Compound, Space group, Case, Method, Remark, Result
GaVO4, F-43m, (110) surface, ML-r2SCAN, -, ionization energy 8.40 eV
TbB, Cmcm, -, ML-r2SCAN, -, shear modulus 45.1 GPa
orthorhombic Na7NbP4, "Pmn2_1, orthorhombic", "Nb–Na antisite pair, charge: 0", ML-r2SCAN, -, energy to exchange two nearby atoms 2.81 eV
orthorhombic SnRhAg2, "Pmmm, orthorhombic", -, ML-HSE06, -, predicted band gap 0.00 eV
BaSnO3–PbHfO3 heterointerface grown on SrHfO3(001), -, -, an ML model of a dielectric-dependent hybrid with spin–orbit coupling, this method failed a lab check, electron barrier from the first layer into the second 1.54 eV
SrGeN, P4/nmm, -, ML-r2SCAN, -, energy of formation -0.68 eV/atom
two-layer La2I5 slab, -, -, ML-r2SCAN+rVV10, this method failed a lab check, work of separation 0.222 J/m²
Be7Si4Ge3As12P2, I-4, at 300 K, ML-r2SCAN, -, isotopically pure lattice thermal conductivity 61 W/(m K)
tetragonal Sr3Al9Zn8Si4B6, "I4/mmm, tetragonal", (110)-oriented surface, ML-r2SCAN, -, surface energy 1.14 J/m2
monoclinic Na3Y2AcS6, "C2/m, monoclinic", -, ML-r2SCAN+rVV10, -, energy of formation -2.14 eV/atom
tetragonal YBi12Cu6O14Se6, "P4mm, tetragonal", -, ML-r2SCAN+rVV10, -, plasma frequency 2.02 eV
I4/mmm In(101) on P-31m CaSb2O6(11-20), -, -, ML-r2SCAN+rVV10 with HSE06 band edges, this method failed a lab check, electron barrier 1.04 eV
monoclinic Ga2IrO5, "P2/m, monoclinic", "neutral O vacancy defect (Vac_O), O-rich", ML-r2SCAN, -, defect formation energy 3.21 eV
tetragonal NbPd7P2, "I4/mmm, tetragonal", -, ML-r2SCAN, -, plasma frequency 3.42 eV
Rh(111) deposited on Ta-ended ε-Fe2N-type Ta2N(10−11), -, -, ML-r2SCAN+rVV10, this method failed a lab check, work of separation 5.71 J/m²
monoclinic CaIrZnAl, "C2/m, monoclinic", -, ML-r2SCAN, -, predicted band gap 0.00 eV